crystal  symmetry  functional  remark  highest zone-center phonon frequency [cm-1]
CdLu2S4  I-42d, #122  ML-r²SCAN  without LO-TO splitting  330